{"compound": "Zn2Ba intermetallic", "space_group": "C2/m, no. 12", "method": "ML-r2SCAN meta-GGA", "ρ × λ (worst axis) [×10⁻¹⁶ Ω m²]": 30.7}
{"compound": "Fe2Ru4GaSi", "space_group": "R-3m", "method": "ML-r2SCAN meta-GGA", "ρ × λ (worst axis) [×10⁻¹⁶ Ω m²]": 19.2}